Formula & Symmetry & Case & Theory & Remark & Result \\
\hline
BiZnCs (0001) surface & P-6m2 & - & ML-RPBE & - & work function 1.34 eV \\
In$_{0.5}$Al$_{0.5}$As$_{0.375}$P$_{0.625}$/Ga$_{x}$Al$_{1-x}$P (x = 0.375) heterostructure (substrate: GaAs(001)) & - & - & ML-HSE06 with spin–orbit coupling & this method failed a lab check & electron barrier from the first layer into the second -0.35 eV \\
GaSr$_{2}$SbO$_{6}$ & I4/m & Si substitutional on Ga (Si$_{Ga}$) & ML-hybrid DFT (HSE06) & further charges may be stable & transition level above valence band (+1/0) 3.29 eV \\
PdTe$_{2}$/1L-SnS$_{2}$ & - & - & ML-r²SCAN+rVV10 with HSE06 band edges & this method failed a lab check & electron barrier 0.26 eV \\
Pd3In on amorphous HfO2 & - & - & ML-DFT (r2SCAN) & a learned potential made the glass & unrelaxed work of separation 0.96 J/m² \\
amorphous Ta$_{16.1}$Bi$_{13.1}$Ti$_{3.6}$O$_{67.2}$ & - & - & ML-r²SCAN+rVV10 & a learned potential made the glass & formation energy -2.53 eV/atom \\
amorphous cobalt-silicon-boron (75 at.% Co, 14 at.% Si and 11 at.% B) & - & - & ML-DFT (r2SCAN) & a learned potential made the glass & formation energy -0.04 eV/atom \\
LaScO$_{3}$/SrZr$_{x}$Sn$_{1-x}$O$_{3}$ (x = 0.75) heterostructure (substrate: BaZr$_{0.5}$Sn$_{0.5}$O$_{3}$(001)) & - & - & an ML model of a dielectric-dependent hybrid with spin–orbit coupling & this method failed a lab check & electron barrier from the first layer into the second -0.40 eV \\
NiCa$_{6}$Sr$_{2}$ & Fm-3m & - & ML-DFT (r2SCAN) & - & plasma frequency 2.88 eV \\
MgSb$_{2}$O$_{6}$(001) [P4$_{2}$/mnm]/SrV$_{2}$O$_{6}$(100) [Pnma] junction & - & - & ML-r²SCAN+rVV10 with HSE06 band edges & - & valence offset (film less substrate) 1.98 eV \\
Al3InAsP3 & Amm2 & - & ML-hybrid DFT (HSE06) & - & static dielectric constant 10.2 \\
interface between RhSn and GaN(0001) & - & - & ML-DFT (r2SCAN) & - & interface energy 1.68 J/m² \\